Predictions of a model fitted to DFT (not simulated directly).

| Formula | Space group | Case | Theory | Remark | Result |
|---|---|---|---|---|---|
| NaSn2 | C2/m | - | ML-r2SCAN meta-GGA | - | estimated band gap 0.0 eV |
| lithium gallosilicate bromide sodalite (Li4Ga3Si3O12Br) | - | interstitial hydrogen | ML-HSE06 hybrid DFT | further charges may be stable | transition level ε(0/+) measured from the VBM 4.4 eV |
| amorphous Hf60Ti23Y12Si5 oxide | - | - | ML-r²SCAN+rVV10 | a learned potential made the glass | density 7.5 g/cc |
| Ga2Ir3Ge5 | Imm2 | - | ML-r2SCAN meta-GGA | - | formation energy -0.3 eV/atom |